To the reader: each result here is what a machine-learned model estimates the named functional would give, not a calculation or measurement. Some random noise has been added.

With exchange and correlation described by surrogate HSE06, the pair binding energy (energy of the isolated neutral defects minus that of the neutral pair) for the nearest-neighbour pair of a vacancy on the Hf sublattice and Cr on the Hf sublattice in polar orthorhombic HfO2 is 1.9 eV.
If surrogate HSE06 is used for the nearest-neighbour pair of Ni substituting for Mo and the Sr_Mo substitutional defect in monolayer MoSe2, the resulting pairing energy (isolated neutral defects minus neutral pair, positive if bound) is 1.22 eV.
This section concerns Ti occupying one In site and C at a site normally held by In side by side in In2O3 (Ia-3), whose association energy (energy released on pairing, with all species neutral) in surrogate HSE06 is 0.3 eV.
If you need the pairing energy (isolated neutral defects minus neutral pair, positive if bound) for a complex of an extra O atom on the monolayer and the Co_Mo substitutional defect at nearest-neighbour separation in monolayer MoSe2, surrogate HSE06 gives 1.4 eV.
Within surrogate HSE06, the pair binding energy (neutral charge states, negative if unbound) for the Ti interstitial as a nearest neighbour of interstitial Cl in hafnon, HfSiO4 comes to 6.1 eV.
When SiO2 (P3221) with P on the O sublattice sitting right next to substitutional Br on the O site is treated with surrogate HSE06, the binding energy (energy released when two neutral defects form a neutral pair) is about 3.79 eV.
The surrogate HSE06 prediction for the binding energy (energy released when two neutral defects form a neutral pair) of a defect pair in crystalline InGaZnO4, with Ga and Zn ordered in rows with the Sr-on-Zn substitution next to Sb occupying one O site is -0.7 eV.
